Estimates from a network trained on simulations for real and hypothetical materials (not calculations)

Q: What does ML-r2SCAN give for silver magnesium oxide (Ag2MgO2) (P43212)?
A: The effective mass of holes is 1.87 m_e.